# Predictions of a model fitted to DFT for materials that may not exist

ML-DFT-r2SCAN gives Mg2Si2Ag3As (space group Pmmm) a free-carrier plasma frequency of 4.7 eV. ML-r²SCAN+rVV10 gives BL LiCN2H3 (remark: this method failed a lab check) an interlayer separation energy of 0.28 J/m2.